Calculated results with some random noise added

wurtzite GaN, As on N's site next to Be on Ga's site by approximate HSE06 (remark: As_N–Be_Ga can rearrange into a lower defect) => reaction energy gain for As_N(+1) + Be_Ga(0) → As_N–Be_Ga(+1) 1.66 eV
zinc-blende GaAs, nearest-neighbor pair of Sn substituting for Ga and a Cu_Ga substitution by approximate HSE06 => reaction energy gain for Cu_Ga(-2) + Sn_Ga(+1) → Cu_Ga–Sn_Ga(-1) 0.06 eV
β-Ga2O3, interstitial Li with Li on the Ga sublattice as its nearest neighbour by approximate HSE06 => charge-conserving binding energy for Li_Ga(-2) + Li_i(+1) → Li_Ga–Li_i(-1) 2.1 eV
cubic BN, C in place of one B atom next to C replacing a B atom by approximate HSE06 => complex binding energy for total charge +2 -0.75 eV
baddeleyite-type HfO2, N on O's site next to Nb on Hf's site by approximate HSE06 => charge-conserving binding energy for N_O(+2) + Nb_Hf(+1) → N_O–Nb_Hf(+3) -0.46 eV
Hf0.5Zr0.5O2 in hafnia's polar orthorhombic form, with Hf and Zr in alternate (001) planes, Ga substituting for Hf with Ta substituting for Hf as its nearest neighbour by approximate HSE06 => binding energy of the pair in charge state +1 0.45 eV
alpha-Al2O3 [R-3c], complex of substitutional Ge on the Al sublattice and Si replacing an Al atom by approximate HSE06 => binding energy (positive if they attract) (between neutral defects) 2.83 eV
wurtzite AlN [P63mc], Li in place of one Al atom paired with O substituting for N by approximate HSE06 => stabilization energy of the pair in Li_Al(-2) + O_N(+1) → Li_Al–O_N(-1) 2.09 eV
diamond-cubic Ge [Fd-3m], vacancy of Ge next to a vacancy of Ge by approximate HSE06 => binding energy (positive if they attract) (v_Ge(-2) + v_Ge(-2) → v_Ge–v_Ge(-4)) 0.84 eV
4H-SiC [P63mc], Si_C-Ti_Si complex by approximate HSE06 => association energy for Si_C(+1) + Ti_Si(0) + 2 h⁺ → Si_C–Ti_Si(+3) 1.38 eV
monoclinic ZrO2, Mg at a site normally held by Zr in the first coordination shell of the Ti-on-Zr substitution by approximate HSE06 => fixed-charge binding energy (q = -3) -0.51 eV
Cu2O [Pn-3m], N substituting for O immediately neighbouring N substituting for O by approximate HSE06 => reaction energy gain for N_O(0) + N_O(+1) → N_O–N_O(+1) 0.49 eV
alpha-quartz SiO2 [P3221], vacant O site next to a V_O vacancy by approximate HSE06 (remark: v_O–v_O(+2) may not be converged) => binding energy of the +2 complex 0.88 eV
cubic Y2O3, Al_Y substitution beside aluminum substituting for yttrium by approximate HSE06 => binding energy (positive if they attract) (Al_Y(0) + Al_Y(0) → Al_Y–Al_Y(0)) -0.04 eV
hafnon, HfSiO4, 1NN complex of the Hf vacancy with the F_O substitutional defect by approximate HSE06 (remark: v_Hf(-4) may not be converged) => binding energy at E_F = mid-gap 2.5 eV
bixbyite In2O3, nearest-neighbour configuration of the Mo-on-In substitution and a vacant In site by approximate HSE06 => charge-neutral pair binding energy 4.31 eV
InGaZnO4 [P2/m], Mg_Zn substitutional defect as a nearest neighbour of the N_O substitutional defect, an ordered alloy by approximate HSE06 (remark: Mg_Zn–N_O(+4) has rearranged away from the named sites; Mg_Zn–N_O(+4) may not be converged; N_O(+4) may not be converged) => binding energy (positive if they attract) (Mg_Zn(0) + N_O(+4) → Mg_Zn–N_O(+4)) -0.9 eV
beta-Si3N4 [P63/m], O on N's site next to a vacancy of N by approximate HSE06 (remark: the host may rearrange around O_N–v_N(-4); O_N–v_N(-4) may not be converged; the host may rearrange around O_N(-3); some electrons of O_N(-3) may be the host's own) => binding energy (attraction positive) for O_N(-3) + v_N(-1) → O_N–v_N(-4) 0.99 eV
rhombohedral LaAlO3, Mg occupying one Al site next to Si at a site normally held by Al by approximate HSE06 => binding energy (positive if they attract) (Mg_Al(+1) + Si_Al(+1) → Mg_Al–Si_Al(+2)) -0.04 eV
zincite (ZnO), copper on the zinc site paired with sulfur replacing an oxygen atom by approximate HSE06 (remark: Cu_Zn–S_O(+4) may not be converged; Cu_Zn–S_O can rearrange into a lower defect; the host may rearrange around S_O(+2)) => association energy for Cu_Zn(+1) + S_O(+2) + h⁺ → Cu_Zn–S_O(+4) 1.51 eV
orthorhombic Si2N2O, 1NN complex of O substituting for N with a vacancy on the N sublattice by approximate HSE06 (remark: v_N can rearrange into a lower defect) => binding energy (positive if they attract) (O_N(0) + v_N(-1) → O_N–v_N(-1)) 1.18 eV
rutile TiO2 [P42/mnm], F on the O sublattice in the first coordination shell of the V_O defect by approximate HSE06 (remark: sensitive to the host's soft mode) => reaction energy gain for F_O(0) + v_O(+1) → F_O–v_O(+1) 0.34 eV
rutile GeO2, nearest-neighbour pair of a single N atom replacing O and As at a site normally held by Ge by approximate HSE06 (remark: As_Ge–N_O(+4) has rearranged away from the named sites; As_Ge–N_O(+4) may not be converged) => complex binding energy, As_Ge(+1) + N_O(+3) → As_Ge–N_O(+4) 0.05 eV
alpha-SnO, K at a site normally held by Sn immediately neighbouring a single Na atom replacing Sn by approximate HSE06 => binding energy for E_F pinned at the conduction band's bottom -0.41 eV